Estimated by a model fitted to DFT

alpha-Al₂O₃ (R-3c), Si incorporated on the O sublattice complexed with Be incorporated on the Al sublattice by estimated HSE06 hybrid DFT -> binding energy (positive if they attract) (Be_Al(-1) + Si_O(+6) → Be_Al–Si_O(+5)) 4.54 eV